- TiSe2/MoS2 monolayer junction: ML-r2SCAN+rVV10 work of separation without relaxation 0.28 J m-2
- monoclinic CaLaNiTaO6 in Pc, no. 7: ML-r2SCANh ion-clamped dielectric constant 4.38
- triclinic Ca5Mg5Zn2O12 in P1, no. 1: ML-HSE06+D3 predicted VBM–CBM gap 4.91 eV
- rhombohedral Sc2In2SnGe3 in R3m, no. 160: ML-HSE06 hybrid DFT predicted VBM–CBM gap 0.00 eV
- triclinic Sr6Sm4Bi6S9O12 in P-1, no. 2, neutral missing sulfur atom, S-rich limit: ML-r2SCAN meta-GGA E_form 2.49 eV
- (001) monoclinic BaGa2Se2S2 surface in C2, no. 5: ML-r2SCAN meta-GGA surface energy 0.44 J m-2
- BaSi/CdZnTe2 (001) metal-semiconductor junction: ML-r2SCAN meta-GGA energy per unit interface area -1.37 J m-2
- (13-41) rhombohedral Cu6SbH12 surface in R-3, no. 148: ML-r2SCAN meta-GGA DFT-r2SCAN NH3 adsorption energy -0.77 eV